Properties predicted by machine learning for known or invented materials (not calculations)

[ML-HSE06] SrLa6Al2In2Rh4 (Fmm2): predicted band gap = 0.00 eV